## a-SiAlHfOx (Si:Al:Hf = 58:29:13)
ML-r2SCAN+rVV10 results
remark: a learned potential made the glass
density: 3.29 g/cm³

## Zr2In2Al in P4/mbm
ML-DFT (r2SCAN) results
K0: 100 GPa

## a-SiCN (atomic ratio Si:C:N = 54:39:7, density 2.417 g/cm³)
ML-r2SCAN+rVV10 results
remark: a learned potential made the glass
Young's modulus E: 185 GPa

## Ni alloyed with Sr (T = 450 K)
ML-DFT (r2SCAN) results
free energy of grain boundary segregation: -2.21 eV

## C in P63/mmc, In as a dilute alloying solute
ML-r2SCAN+rVV10 results
solution energy referenced to the solute's elemental chemical potential: 7.61 eV

## ordered ZnSe0.8S0.2 in I-4
ML-r2SCAN+rVV10 results
hole effective mass: 0.71 mₑ

## Co3Te2Mo11 in P42/nmc
ML-r2SCAN+rVV10 results
modulus of rigidity (G): 68 GPa

## a-SiSrSnAlOx (Si:Sr:Sn:Al = 55:31:9:5)
ML-r2SCAN+rVV10 results
remark: a learned potential made the glass
formation energy: -2.99 eV atom⁻¹